Estimates for ideal, clean interfaces

TiAl(101) on NbC(110) (rock salt structure)
functional: ML-estimated r2SCAN+rVV10
remark: this method has passed no lab check, and failed one on pairs that react
work of separation: 4.14 J/m²

P6$_3$/mmc Mo$_2$GaC (0001) on an Im-3m Na (100) substrate
functional: ML-estimated r2SCAN+rVV10
work of separation: 1.6 J/m²